Estimated by a model fitted to DFT

ML-predicted r2SCAN+rVV10 predicts that R-3m Bi(01-15) with a Fm-3m Pt(100) overlayer has an interfacial work of separation of 2.8 J m-2.
ML-predicted r2SCAN+rVV10 gives Pnma BaBr2(100) with an I4/mmm Pt2Si(101) overlayer (remark: this method failed a lab check: work of separation) an interfacial work of separation of 0.5 J m-2.
ML-predicted r2SCAN+rVV10 gives Fm-3m Rb2Se(111) with a P6222 NbSi2(0001) overlayer (remark: this method failed a lab check: work of separation) an interfacial work of separation of 0.5 J m-2.
ML-predicted r2SCAN+rVV10 gives Fm-3m Ag(110) with an I4/mmm In(110) overlayer an interfacial work of separation of 1.7 J m-2.
ML-predicted r2SCAN+rVV10 predicts that Pm-3m TbZn(110) with an I4/mmm In(101) overlayer has an interfacial work of separation of 1.8 J m-2.
ML-predicted r2SCAN+rVV10 gives Aem2 Bi2TeO5(100) on Fm-3m HgF2(100) an interfacial work of separation of 0.9 J m-2.
ML-predicted r2SCAN+rVV10 predicts that Pmmn Ag3Sn(100) with a P3121 IrGe4(10-10) overlayer has an interfacial work of separation of 1.6 J m-2.
ML-predicted r2SCAN+rVV10 gives P63/mmc V2AlC(0001) with a P6/mmm MgB2(0001) overlayer an interfacial work of separation of 6.4 J m-2.
ML-predicted r2SCAN+rVV10 gives Cc Cu2SiSe3(010) with a Fm-3m Cu(110) overlayer (remark: this method failed a lab check: work of separation) an interfacial work of separation of 1.5 J m-2.
ML-predicted r2SCAN+rVV10 predicts that F-43m GaP(110) with a Cmcm YGe(111) overlayer (remark: this method failed a lab check: work of separation) has an interfacial work of separation of 1.4 J m-2.
ML-predicted r2SCAN+rVV10 gives I4/mcm TiSb2(101) on P63/mmc Lu(10-10) an interfacial work of separation of 2.5 J m-2.
ML-predicted r2SCAN+rVV10 gives R-3m PtCoO2(01-12) on Pm-3m TmTl(111) an interfacial work of separation of 3.2 J m-2.
ML-predicted r2SCAN+rVV10 predicts that P63/mmc Er(0001) on P6/mmm ZrB2(10-11) has an interfacial work of separation of 3.2 J m-2.
ML-predicted r2SCAN+rVV10 predicts that P4/nmm SnO(001) with a Fd-3m PrPt2(110) overlayer (remark: this method failed a lab check: work of separation) has an interfacial work of separation of 1.3 J m-2.
ML-predicted r2SCAN+rVV10 gives Pt3Sn(111)/TaN-terminated ε-Fe2N-type Ta2N(10−11) (remark: this method has passed no lab check, and failed one on pairs that react) an interfacial work of separation of 3.1 J m-2.
ML-predicted r2SCAN+rVV10 predicts that P4/mmm PdHg(101) with a Cmcm HfSi2(021) overlayer has an interfacial work of separation of 2.3 J m-2.
ML-predicted r2SCAN+rVV10 predicts that Fm-3m Al(100) with a Pnnm CrB4(101) overlayer has an interfacial work of separation of 2.6 J m-2.
ML-predicted r2SCAN+rVV10 predicts that R-3c AlF3(0001) on R-3m KSmS2(0001) has an interfacial work of separation of 0.3 J m-2.
ML-predicted r2SCAN+rVV10 predicts that P63/mmc NiSb(10-11) with a P63/mmc Os(0001) overlayer has an interfacial work of separation of 3.3 J m-2.
ML-predicted r2SCAN+rVV10 predicts that Fm-3m Pt(100) with a P-6m2 TaN(10-11) overlayer has an interfacial work of separation of 5.7 J m-2.
ML-predicted r2SCAN+rVV10 predicts that Fm-3m Li2O(111) with a P21/c Ag2SiS3(10-1) overlayer has an interfacial work of separation of 0.3 J m-2.
ML-predicted r2SCAN+rVV10 predicts that P3121 IrGe4(0001) with a P-3m1 Ta2C(0001) overlayer has an interfacial work of separation of 4.3 J m-2.
ML-predicted r2SCAN+rVV10 predicts that Pmn21 Cu3AsS4(010) with a Pnma TiSi(001) overlayer (remark: this method failed a lab check: work of separation) has an interfacial work of separation of 2.2 J m-2.
ML-predicted r2SCAN+rVV10 gives P42/mmc PtS(110) with a Fddd RuAl2(111) overlayer an interfacial work of separation of 2.6 J m-2.
ML-predicted r2SCAN+rVV10 gives Fm-3m NdTe(100) on Pmn21 Te2SO7(010) (remark: this method failed a lab check: work of separation) an interfacial work of separation of 0.7 J m-2.
ML-predicted r2SCAN+rVV10 gives Fm-3m CaO(100) with a Fm-3m KH(110) overlayer an interfacial work of separation of 0.4 J m-2.
ML-predicted r2SCAN+rVV10 predicts that Fd-3m Pd13Te3(100) on Pm-3m YZn(100) has an interfacial work of separation of 4.2 J m-2.
ML-predicted r2SCAN+rVV10 gives Cmcm NbB(111) with a P63/mmc Zr3Al3C5(0001) overlayer an interfacial work of separation of 3.4 J m-2.
ML-predicted r2SCAN+rVV10 gives Pmn21 WTe2(001) with a Fm-3m Co2FeAl(110) overlayer an interfacial work of separation of 1.1 J m-2.
ML-predicted r2SCAN+rVV10 predicts that Pnma GdGaO3(100) with a Cmcm HfGe2(010) overlayer (remark: this method failed a lab check: work of separation) has an interfacial work of separation of 1.8 J m-2.
ML-predicted r2SCAN+rVV10 gives Fm-3m Li2Te(110) with a Pnnm NiSb2(010) overlayer (remark: this method failed a lab check: work of separation) an interfacial work of separation of 0.4 J m-2.
ML-predicted r2SCAN+rVV10 predicts that P42/mnm MgF2(100) with a P-3m1 HfS2(0001) overlayer has an interfacial work of separation of 0.2 J m-2.